Rough figures, taken from calculations and perturbed at random

Q: What does approximate DFT-HSE06 give for the gallium–scandium complex (Ga(Zr)–Sc(Zr)) in m-ZrO2 (remark: the host may rearrange around Ga_Zr–Sc_Zr(0))?
A: The binding energy (positive if they attract) (between neutral defects) is 1.43 eV.

Q: What does approximate DFT-HSE06 give for the silicon–vacancy complex (Si(Al)–V(O)) in theta-Al2O3 [C2/m]?
A: The transition level above valence band (+1/0) is 5.52 eV.

Task: estimate the approximate DFT-HSE06 result for the gallium–vacancy complex (Ga(Hf)–V(O)) in ordered Hf0.5Zr0.5O2 [Pc] (an ordered alloy).
Answer: transition level below conduction band (+1/-1) 1.84 eV

Task: estimate the approximate DFT-HSE06 result for the chlorine–chlorine complex (Cl(O)–Cl(O)) in Cu2O [Pn-3m] (remark: the host may rearrange around Cl_O(-1)).
Answer: binding energy (positive if they attract) (Cl_O(-1) + Cl_O(+1) → Cl_O–Cl_O(0)) 1.31 eV